Q: What does ML-HSE06 give for intermetallic Ni2RhIr2 (space group Cmcm)?
A: The estimated band gap is 0.00 eV.

Task: estimate the ML-r2SCAN result for samarium palladium antimonide (SmPdSb2) (space group P4/nmm).
Answer: formation energy -0.92 eV per atom

Task: estimate the ML-r2SCAN result for cesium gallium oxide (CsGaO2) (space group P6_3/mmc).
Answer: mean linear thermal expansion at 300 K 14.5 ppm/K

Q: What does ML-r2SCAN give for Y4HfGa5 (space group P4/mmm)?
A: The plasma frequency is 3.37 eV.

Task: estimate the ML-r2SCAN result for aluminum silicide (Al3Si) (space group P2_1/m).
Answer: shear modulus 30.7 GPa

Q: What does ML-RPBE give for Pt7Sb4Cd(001) surface (space group P-1)?
A: The work function is 4.45 eV.

Task: estimate the ML-r2SCAN result for intermetallic Y3NiPd2 (space group P2_1/m).
Answer: plasma frequency 3.26 eV

Q: What does ML-HSE06 give for sodium bismuth chloride (NaBi2Cl7) (space group P-1)?
A: The estimated band gap is 4.39 eV.

Q: What does ML-r2SCAN give for the (310) facet of indium germanide (In3Ge) (space group Pm-3n)?
A: The surface energy is 0.36 J/m².

Q: What does ML-r2SCAN+rVV10 with HSE06 band edges give for N on S's site in Ag2CdSnS4 (space group I-42m) (in the growth that favours it most) (remark: further charges may be stable)?
A: The formation energy with Fermi level in mid gap is 3.61 eV.

Q: What does ML-r2SCAN give for SrCu2Pd3PbF14 (space group P-31m)?
A: The mean electron effective mass is 9.3 electron masses.

Task: estimate the ML-r2SCAN result for Mg2InTaO6 (space group R3).
Answer: electronic permittivity by r2SCAN 3.98

Task: estimate the ML-r2SCAN result for the (01-15) surface of Ti5Ru6Sb3 (space group R3m).
Answer: work function 3.94 eV

Q: What does ML-r2SCAN+rVV10 with HSE06 band edges give for SiTe2(0001) on BAs(110) (remark: this method failed a lab check)?
A: The electron barrier is 1.24 eV.

Task: estimate the ML-r2SCAN with HSE06 band edges result for O substituting for P (O_{P}) in strontium aluminum phosphide (Sr3Al2P4) (space group C2/c) (optimal growth conditions for forming the defect) (remark: further charges may be stable).
Answer: formation energy with Fermi level in mid gap 1.06 eV

Q: What does ML-HSE06 give for BaV10O15 (space group Cmce)?
A: The estimated band gap is 1.52 eV.

Q: What does ML-r2SCAN+rVV10 give for ytterbium aluminum chloride (YbAl2Cl8) (space group I4_1/acd)?
A: The mean electron effective mass is 0.47 electron masses.

Task: estimate the ML-HSE06 result for As on Ge's site in GeO2 (space group P3121) (remark: further charges may be stable).
Answer: transition level above valence band (+1/0) 4.30 eV

Q: What does ML-r2SCAN give for intermetallic CoPd2AlSn2 (space group Pnma)?
A: The bulk modulus is 120 GPa.

Task: estimate the ML-r2SCAN result for intermetallic Ca2Ni7(0001) surface (space group R-3m).
Answer: surface energy 1.29 J/m²

Q: What does ML-r2SCAN give for Zr3FeCuRu (space group P21/m)?
A: The shear modulus is 52 GPa.

Task: estimate the ML-r2SCAN result for BaSn(PO4)2 (space group P-3).
Answer: mean electron effective mass 0.71 electron masses

Task: estimate the ML-r2SCAN+rVV10 with HSE06 band edges result for Zn(0001)/MgWO4(−111).
Answer: electron barrier 0.47 eV

Q: What does ML-r2SCAN with HSE06's shift give for melt-quenched amorphous tantalum lanthanum barium germanium oxide (La/(Ta+La+Ba+Ge) = 0.18, Ba/(Ta+La+Ba+Ge) = 0.13, Ge/(Ta+La+Ba+Ge) = 0.12) (remark: a learned potential made the glass; this method failed a lab check)?
A: The estimated Tauc gap is 4.98 eV.

Q: What does ML-r2SCAN with hybrid band edges give for the Ge7Sn–amorphous B0.7Tb0.3O1.5 interface (remark: a learned potential made the glass; this method failed a lab check; 4f levels left out)?
A: The electron barrier is 4.17 eV.

Q: What does an ML model of the study of adsorption in HSE06 (starting from r2SCAN's structures) give for the (001) surface of Co4Ru2OsGa5 (space group P4/mmm)?
A: The adsorption energy of OH by HSE06 is -0.12 eV.

Task: estimate the ML-r2SCAN+U result for Ba2Ti2S5 (space group Pmmm).
Answer: plasma frequency 1.30 eV

Task: estimate the ML-r2SCAN+rVV10 result for melt-quenched amorphous H-C-P-N (26 at.% C, 20 at.% P and 20 at.% N, balance H, mass density 1.889 g cm⁻³) (remark: a learned potential made the glass).
Answer: formation energy -0.20 eV/atom

Task: estimate the ML-r2SCAN result for melt-quenched amorphous Sn-Ge-Se (32 at.% Ge and 10 at.% Se, balance Sn) (remark: a learned potential made the glass).
Answer: static dielectric constant 29.1

Q: What does an ML model of a learned potential give for melt-quenched amorphous S-Te-Sb-Ge (24 at.% Te, 10 at.% Sb and 9 at.% Ge, balance S)?
A: The density is 3.79 g/cm³.

Task: estimate the ML-r2SCAN+rVV10 with HSE06 band edges result for Cd(0001)/MgAl2O4(001).
Answer: electron barrier 3.00 eV

Task: estimate the ML-r2SCAN result for barium scandium tantalum oxide (Ba4ScTaO8) (space group Cmmm).
Answer: formation energy -3.32 eV per atom